All values below are estimates from a machine-learned model of what the named method would give, not calculations or measurements. Some random noise has been added.

For Zn substituting for Ge in the interfacial region of NiSi/Ge(001) (remark: an idealized interface), the minimum segregation energy (interface minus semiconductor interior, at the most favourable site) expected from estimated r2SCAN is -1.0 eV.
Using estimated r2SCAN, we find that the segregation energy per dopant atom for N occupying one Si site sitting between the VGe2 (CrSi2 type) film and the Si(111) surface (remark: an idealized interface) is about -2.4 eV.
For Al on a host lattice site sitting between the TiSi2 (C54) film and the SiGe(110) surface (remark: an idealized interface), the segregation energy per atom (most stable interface position minus a position inside the semiconductor) expected from estimated r2SCAN is -0.51 eV.
Q: What is the estimated r2SCAN segregation energy per atom (most stable interface position minus a position inside the semiconductor) for a substitutional As atom at the interface between FeGe and Ge(110) (remark: an idealized interface)? A: -1.0 eV.
The predicted segregation energy (energy change on moving the dopant from inside the semiconductor to its most stable interface site) for a single Sc interstitial sitting between the PdH film and the Si(111) surface (remark: an idealized interface), using estimated r2SCAN, is -3.2 eV.
